# Predictions of a model fitted to DFT for possibly hypothetical materials (not calculations)

When the (001) facet of Sr3Al4O9 [P-1] (from the bulk band edges) is calculated with ML-r²SCAN, the ionization energy is 6.0 eV.